Properties predicted by machine learning (not calculations):

We ran ML-r2SCAN on K2Cu3O2I [C2] (at 300 K) and found that its lattice contribution to thermal conductivity in the isotopically pure limit is 0.85 W/m-K.
We ran ML-r2SCAN+rVV10 and HSE06 on orthorhombic PdSe8Cl2 [Pbca] and found that its ion-clamped dielectric constant is 6.58.